Surrogate-model predictions for known or invented materials:

Compound & Symmetry & Case & Functional & Remark & (-/0) defect level above the top of the valence band [eV] \\
\hline
CaMg(CO3)2 & R-3 & Li on Ca's site & ML-r2SCAN with HSE06 band edges & further charges may be stable & 1.92 \\
AlN & P63mc & Ca on Al's site & ML-PBE0 & further charges may be stable & 1.25 \\
AgZn$_{2}$GaSe$_{4}$ & I-42m, #121 & Ru$_\text{Zn}$ defect & ML-r2SCAN with HSE06 band edges & further charges may be stable & 1.67 \\
luzonite-type InGa$_{3}$As$_{4}$ & - & C$_\text{As}$ defect & ML-HSE & further charges may be stable & 0.04 \\
LiCaCuS$_{2}$ & P3m1, #156 & S$_\text{Ca}$ defect & ML-r2SCAN+rVV10 with HSE06 band edges & further charges may be stable & 1.11 \\
scandium mononitride & P4$_{2}$/mnm, #136 & Cr$_\text{Sc}$ defect & ML-DD-RSH-CAM & further charges may be stable & 1.56 \\
Ag$_{2}$ZnGeTe$_{4}$ & I-4, #82 & N$_\text{Te}$ defect & ML-HSE & further charges may be stable & 0.05 \\
tetragonal potassium tetrahydroborate & - & Si$_\text{B}$ defect & ML-r2SCAN with HSE06 band edges & further charges may be stable & 5.52 \\
Zn$_{2}$SnSiN$_{4}$ & Pmn2$_{1}$, #31 & Ir$_\text{Sn}$ defect & ML-HSE & further charges may be stable & 1.93 \\
BeSnAs$_{2}$ & I-42d, #122 & Sn$_\text{i}$ defect & ML-r2SCAN with HSE06 band edges & further charges may be stable & 1.17 \\
ZnIn$_{2}$GeAs$_{4}$ & I-42m, #121 & Va$_\text{As}$ defect & ML-r2SCAN+rVV10 with HSE06 band edges & further charges may be stable & 0.49 \\
Y$_{2}$O$_{2}$(O$_{2}$) & C2/m, #12 & As$_\text{O}$ defect & ML-r2SCAN with HSE06 band edges & further charges may be stable & 3.13 \\
Sr$_{4}$AlNbO$_{8}$ & P2$_{1}$/c, #14 & Fe$_\text{Nb}$ defect & ML-r2SCAN with HSE06 band edges & further charges may be stable & 1.83 \\
TmAgSe2 & P212121 & As on Se's site & ML-HSE & further charges may be stable; 4f levels left out & 0.34 \\
InAl$_{7}$N$_{8}$ & Cm, #8 & C$_\text{N}$ defect & ML-r2SCAN with HSE06 band edges & further charges may be stable & 1.68 \\
AgScP2Se6 & P-31c & N on Se's site & ML-HSE & further charges may be stable & 0.31 \\
Cd$_{4}$Te$_{3}$S & P-43m, #215 & Va$_\text{S}$ defect & ML-DD-RSH-CAM & further charges may be stable & 1.83 \\
Hg$_{3}$BeSe$_{4}$ & P-43m, #215 & Li$_\text{Hg}$ defect & ML-r2SCAN with HSE06 band edges & further charges may be stable & 0.03 \\
GeO2 & P3121 & Al on Ge's site & ML-PBE0 & further charges may be stable & 2.09 \\
BaGa$_{2}$Si$_{2}$O$_{8}$ & C2/c, #15 & Cu$_\text{O}$ defect & ML-r2SCAN with HSE06 band edges & further charges may be stable & 4.57 \\
GeAl$_{4}$As$_{4}$Se & R3m, #160 & Va$_\text{Se}$ defect & ML-HSE & further charges may be stable & 0.96 \\
strontium gallate & P2$_{1}$/c, #14 & N$_\text{O}$ defect & ML-r2SCAN with HSE06 band edges & further charges may be stable & 2.94 \\
SnPO3F & P21/c & Ni on Sn's site & ML-r2SCAN+rVV10 with HSE06 band edges & further charges may be stable & 2.89 \\
palladium(II) selenate & C2/c, #15 & N$_\text{O}$ defect & ML-DD-RSH-CAM & further charges may be stable & 3.53 \\
Sr$_{4}$PtZr$_{2}$O$_{10}$ & Cmce, #64 & Va$_\text{Zr}$ defect & ML-r2SCAN with HSE06 band edges & further charges may be stable & 0.94 \\
NaCuNb2S4 & P3m1 & S on Cu's site & ML-HSE & further charges may be stable & 0.44 \\
Ba7Ge2O12 & P1 & Ni on Ge's site & ML-HSE & further charges may be stable & 1.50 \\
MgZnTe$_{2}$ & P-4m2, #115 & Li$_\text{Zn}$ defect & ML-r2SCAN+rVV10 with HSE06 band edges & further charges may be stable & 0.23 \\
Mg$_{3}$Bi$_{2}$TeAs$_{14}$O & P-1, #2 & Ge$_\text{As}$ defect & ML-DD-RSH-CAM & further charges may be stable & 0.04 \\
sodium metaantimonite & P6$_{3}$/mmc, #194 & Va$_\text{Na}$ defect & ML-r2SCAN with HSE06 band edges & further charges may be stable & 0.54 \\
CaAlSiO$_{4}$F & C2/c, #15 & Li$_\text{Ca}$ defect & ML-r2SCAN with HSE06 band edges & further charges may be stable & 1.63 \\
BeZnAg$_{10}$Te$_{6}$S$_{13}$ & Cm, #8 & Ag$_\text{i}$ defect & ML-r2SCAN with HSE06 band edges & further charges may be stable & 1.17 \\